Ba6RhCuPd2 [R3]
functional: ML-r2SCAN
formation enthalpy: -0.3 eV atom⁻¹

Si28C3 [P1]
functional: ML-r2SCAN
formation enthalpy: 0.1 eV atom⁻¹

monoclinic Hf2O2SeS [#4]
functional: ML-r2SCAN
formation enthalpy: -2.8 eV atom⁻¹

CaY2TcIrH12 [R3m]
functional: ML-r2SCANh
formation enthalpy: -0.6 eV atom⁻¹

orthorhombic RhCu2Al2O6 [#74]
functional: ML-r2SCAN
formation enthalpy: -1.9 eV atom⁻¹

cubic CuPt3Ca2Si4 [#225]
functional: ML-r2SCAN
formation enthalpy: -0.9 eV atom⁻¹

tetragonal Ti2Si3As [#119]
functional: ML-r2SCAN
formation enthalpy: -0.6 eV atom⁻¹

Ca11SiBi3Sb2Rh10 [P-6m2]
functional: ML-r2SCAN
formation enthalpy: -0.7 eV atom⁻¹